Machine-learning estimates, not calculations

Compound, Theory, Remark, Work of separation [J/m²]
cubic ScB₁₂(110) on a TiSi₂(021) [Cmcm] substrate, ML-r²SCAN+rVV10, -, 2.87
P4/mmm CuAu(101) on Fm-3m Cu(100), ML-r²SCAN+rVV10, -, 2.92
rhombohedral TlBiS₂(0001) on a tetragonal BaMoO₄(112) substrate, ML-r²SCAN+rVV10, -, 0.31
cubic ZrRh₃(100) on a cubic Si(111) substrate, ML-r²SCAN+rVV10, this method failed a lab check: work of separation, 5.32
tetragonal GeO₂(110) on a tetragonal AcOCl(001) substrate, ML-r²SCAN+rVV10, -, 0.65
P213 PdGa(100) on Pm-3m HoMg(110), ML-r²SCAN+rVV10, -, 2.65
CsCl-type HoRh(100) on a rhombohedral Ni₃Se₂(10-11) substrate, ML-r²SCAN+rVV10, -, 2.57
HfSi(210)/TiAl(101) interface, ML-r²SCAN+rVV10, "this method has passed no lab check, and failed one on pairs that react", 3.04
P21/m HfTe3(001) on P42/mnm MoO2(100), ML-r²SCAN+rVV10, -, 0.35
Cmcm Sr3Sn2O7(100) on P21/c NdS2(010), ML-r²SCAN+rVV10, -, 0.9
hexagonal MoN(10-10) on a defect chalcopyrite ZnAl₂Se₄(100) substrate, ML-r²SCAN+rVV10, this method failed a lab check: work of separation, 1.05
hexagonal NbB₂(10-11) on a hexagonal C(0001) substrate, ML-r²SCAN+rVV10, -, 0.4
TiAl-terminated Ti₃AlN(001)/Rh(001) interface, ML-r²SCAN+rVV10, "this method has passed no lab check, and failed one on pairs that react", 5.13
orthorhombic V₃B₄(001) on an orthorhombic Cs₂P₃(111) substrate, ML-r²SCAN+rVV10, this method failed a lab check: work of separation, 1.12
Fm-3m NiSi2(110) on P-421c Pd4S(001), ML-r²SCAN+rVV10, -, 3.62
tetragonal AgGaS₂(101) on a rhombohedral CuGaO₂(01-12) substrate, ML-r²SCAN+rVV10, -, 0.95